Neural-network predictions for known or invented materials (not simulated directly):

Calculations on Cd2Si2As3P (space group C2) with ML-r2SCAN+rVV10 shifted to the HSE06 gap yield a static refractive index n(0) of 3.21.